Predictions of a model fitted to DFT for known or invented materials:

At the ML-r²SCAN+rVV10 level, FeP(100) [F-43m] covered by cubic Mo₃Ge(100) (remark: this method failed a lab check) shows a work of separation of 3.94 J/m².